HgTeS3 (P31)
functional: ML-DFT (r2SCAN)
cohesive energy: 2.36 eV/atom

Hf5NbAl3Ni2Rh (Pmm2)
functional: ML-DFT (r2SCAN)
cohesive energy: 5.86 eV/atom

VScIn2O6 (P-6m2, No. 187)
functional: ML-DFT (r2SCAN)
cohesive energy: 5.51 eV/atom

Ag11HgMg17 (Cm, No. 8)
functional: ML-DFT (r2SCAN)
cohesive energy: 2.25 eV/atom